Estimates, from a fitted model

# ML-estimated E_g [eV]; ML-estimated thermal conductivity λ [W m⁻¹ K⁻¹]
Tl2SbAuS4 1.55 0.54
Hg0.83Mg0.17Se 0.57 0.75
Mn2Ga1.8Al0.2S5 2.51 3.0
Ama2 EuTl2SiS4 2.02 0.66
Mg0.5Sn0.2Se0.8Te0.5 1.35 1.1
SrHgSiS4 3.23 0.72
YAg(PS3)2 2.52 1.5
La6CrGe2S14 1.78 1.1
MnVSbS6 0.90 2.3
trigonal CaSiTeS6 (P312, trigonal) 2.40 1.3
SrDyCuSe2.4Te0.6 1.74 1.1
SrLi4(BSe3)2 2.91 1.1
Cs2Sn0.93In0.39I5.61 1.21 0.28
KBiSe4 1.33 0.65
Bi9Se5.4As0.6O7.5 1.03 0.70
RbTbSe4 1.69 1.1